Pt(100)/single-layer MoTe$_{2}$ contact by ML-r²SCAN+rVV10 -> unrelaxed W$_{sep}$ 1.73 J m⁻²